orthorhombic Ga₄HfSc in #71 | ML-DFT-r2SCAN | interband ε2 (0.5 eV): 36
tetragonal Al₄Rh₅Cr in #123 | ML-DFT-r2SCAN | bulk over shear modulus: 1.9